Rough figures, taken from calculations and perturbed at random

Task: estimate the approximate HSE06 result for the Si_Hf-Ta_Hf pair in polar orthorhombic HfO2.
Answer: binding energy of the pair in charge state -2 0.31 eV